Read every value below as a machine-learned estimate of what the stated method would give, not as a calculation or measurement. Some random noise has been added.

The ML-hybrid DFT (HSE06) data give the binding energy (positive if they attract) (between neutral defects) for a complex of a phosphorus-for-boron substitution and iron in an interstitial position in zincblende boron monoarsenide as about 1.2 eV.
The predicted association energy (neutral pair from neutral constituents, positive means attraction) for F on O's site next to interstitial Ru in cubic Sc2O3 (Ia-3), using ML-hybrid DFT (HSE06), is -0.3 eV.
The ML-hybrid DFT (HSE06) prediction for the binding energy of the complex for neutral pair from neutral constituents (energy cost of separating the pair) of a Bi-for-Ga substitution neighboring an As-for-N substitution (Bi$_\text{Ga}$–As$_\text{N}$) in gallium mononitride is 0.2 eV.
The ML-hybrid DFT (HSE06) result for the pair binding energy (neutral defects, energy released on pairing) of the zirconium–manganese complex (ZrAl–MnAl) in θ-alumina is about 0.5 eV.
The ML-hybrid DFT (HSE06) value of the binding energy of the complex (neutral defects, > 0 is attractive) for the Zr–Re complex (Zr_i–Re_Zr) in zircon-type ZrSiO4 is 6.2 eV.
Method: ML-hybrid DFT (HSE06); property: pairing energy for neutral defects (positive = bound); structure: a phosphorus–chlorine defect pair (P_Zn–Cl_O) in zinc oxide ZnO; value: about -0.8 eV.
Within ML-hybrid DFT (HSE06), the Eb (energy cost of separating the pair) for neutral pair from neutral constituents for the complex formed by rhenium substituting for titanium and platinum substituting for titanium (Re_Ti–Pt_Ti) in rutile TiO2 (P42/mnm, tetragonal) comes to 0.61 eV.
At the ML-hybrid DFT (HSE06) level, the E_bind (neutral pair from neutral constituents, positive means attraction) for vanadium at the Al position neighboring Te at the O position in theta-Al₂O₃ is about -0.5 eV.
With the ML-hybrid DFT (HSE06) functional, the binding energy (positive if they attract) (between neutral defects) for the palladium–vacancy complex (Pd_i–V_O) in hexagonal lanthanum(III) oxide (P-3m1, No. 164) works out to 3.04 eV.
Question: For the 1NN complex of one Fe atom in place of a host Mo atom with an adsorbed Cl atom in 1L MoSe₂ (remark: all defects neutral), what is the pair binding energy in ML-hybrid DFT (HSE06)? Answer: 1.5 eV.
In this work, the neutral-pair binding energy for the Nb-on-Mo substitution as a nearest neighbour of the Ru-on-Mo substitution in 1L MoSe₂ at the ML-hybrid DFT (HSE06) level is 1.0 eV.
Question: For the Cr$_\text{Ca}$-Sb$_\text{F}$ associate in calcium difluoride (Fm$\bar{3}$m, no. 225), what is the E$_{bind}$ (neutral pair from neutral constituents, > 0 is attractive) in ML-hybrid DFT (HSE06)? Answer: 5.7 eV.
The binding energy (energy released on pairing) for neutral pair from neutral constituents obtained with ML-hybrid DFT (HSE06) for the complex formed by a bismuth-on-oxygen substitution and a sodium-on-yttrium substitution in cubic yttria is 3.54 eV.
ML-hybrid DFT (HSE06) | the (Cu(i) + Pd(i)) complex in tetragonal strontium titanate | binding energy (positive if they attract) (between neutral defects) | 0.8 eV
Result for a fluorine–titanium defect pair (F_As–Ti_In) in CuAu-I ordered InGaAs2 (P-4m2, an ordered alloy), ML-hybrid DFT (HSE06) level, pairing energy (positive if bound) for neutral pair from neutral constituents: 0.4 eV.
For the pairing energy (neutral pair from neutral constituents, energy released on pairing) for a substitutional chromium impurity at the silicon site paired with an interstitial platinum atom in zircon-type ZrSiO₄, the ML-hybrid DFT (HSE06) value is about 4.94 eV.
With the ML-hybrid DFT (HSE06) functional, the binding energy (positive if they attract) (between neutral defects) for a complex of Re on the B site and the H interstitial (Re<sub>B</sub>–H<sub>i</sub>) in h-boron nitride (P6<sub>3</sub>/mmc, hexagonal) works out to 1.97 eV.
System: a S vacancy defect paired with a Ni substitutional on Mo (VS–NiMo) in 2H-MoS2 (P6_3/mmc); functional: ML-hybrid DFT (HSE06); binding energy (positive if bound) for neutral pair from neutral constituents: 2.7 eV.
